- Ba2Zn7InGa4Rh (space group C2/m), (100) surface: ML-RPBE adsorption energy of H by RPBE -0.10 eV